Learned estimates of DFT results for possibly hypothetical materials:

## Rh(111)/ilmenite-type ZnTiO3(10−14)
ML-r2SCAN+rVV10 results
remark: this method failed a lab check
interfacial work of separation: 1.5 J m-2